tetragonal Ba1 Ge2 P2 [P42mc]; ML-DFT (r2SCAN); static dielectric constant κ: 18
a-(Ta2O5)0.77(ZnO)0.23; ML-DFT (r2SCAN) (remark: a learned potential made the glass); static dielectric constant: 19
trigonal barium magnesium uranium oxide Ba3MgU2O9 [P-3m1]; ML-r2SCAN+U; bulk elastic modulus: 125 GPa
rhombohedral Al4 S6 Se2 Ti1 [R3m], native Ti interstitial; ML-hybrid DFT (HSE06) (remark: further charges may be stable); (0/+) charge transition level above the VBM: 1.4 eV
amorphous Si66B27Co7 oxynitride with 48% N; ML-r2SCAN+rVV10 (remark: a learned potential made the glass); per-atom formation energy: -1.8 eV per atom
monoclinic hafnium tin oxide Hf3SnO8 [P2], Nb substitutional on Hf, defect formation energy minimized over growth conditions; ML-r2SCAN with HSE06 band edges (remark: further charges may be stable); formation energy with the Fermi level at midgap: 0.2 eV
orthorhombic F1 Mo1 O5 Ti1 Tl1 [Ima2]; ML-DFT (r2SCAN); m_h*: 4 mₑ
Al0.1875Ga0.8125As0.75P0.25/GaAsP (P content 18.75%) heterostructure on a (001) GaAs substrate; ML-HSE06 with spin–orbit coupling (remark: this method failed a lab check); conduction band offset (second layer relative to the first layer): -0.1 eV
trigonal Sr-Au-Zn-Sn compound Sr3Au4Zn2Sn2 [P-3m1]; ML-DFT (r2SCAN); Drude plasma frequency: 4.4 eV
a-(In2O3)0.618(Al2O3)0.2(CaO)0.182; ML-r2SCAN+rVV10 (remark: a learned potential made the glass); elastic modulus: 108 GPa
La2SF4 [R-3m]; ML-DFT (r2SCAN); electron effective mass: 6 mₑ
triclinic Zr-Co-Ni compound ZrCo2Ni6 [P-1]; ML-DFT (r2SCAN); Drude plasma frequency: 3.5 eV
Rh2GaSi [P4/mmm]; ML-DFT (r2SCAN); elastic shear modulus: 56 GPa
tetragonal barium ruthenium oxide BaRuO4(0 0 1) surface [I41/a]; ML-DFT (r2SCAN); ionization potential (IP): 4.9 eV
GaP [Fm-3m], (221) surface; ML-RPBE; RPBE adsorption energy of H: -0.1 eV
B11H14N4 [P-1]; ML-r2SCAN+rVV10; m_h*: 8 mₑ
Rb3GePSe7 [P-1], Cu on Se's site; ML-hybrid DFT (HSE06) (remark: further charges may be stable); acceptor ionization energy (-/0): 1.5 eV
rhombohedral lithium samarium bromide Li3SmBr6 [R-3]; ML-r2SCAN+rVV10; formation energy from the elements: -1.9 eV per atom
monoclinic Sc-Ni-Rh-Ga compound ScNiRhGa [Cm]; ML-DFT (r2SCAN); predicted bandgap: 0.0 eV
Ti2N/4H-SiC (000-1) stack; ML-DFT (r2SCAN); interfacial energy per unit area (γ_int): 1.9 J/m2
a-As21Se34S45 (at.%); ML-r2SCAN+D3 (remark: a learned potential made the glass); ΔE_form: 0.0 eV per atom
NbC (001) covered by Pd (111); ML-r2SCAN+rVV10 (remark: this method failed a lab check); interfacial cleavage energy: 3.2 J/m2
monoclinic Ba-In-Sn-Pd compound Ba4InSnPd10 [C2/c]; ML-DFT (r2SCAN); Drude plasma frequency: 2.4 eV
HfTi on amorphous HfO2 with 4.5 O/nm² between them; ML-DFT (r2SCAN) (remark: a learned potential made the glass; this method failed a lab check); effective work function: 3.6 eV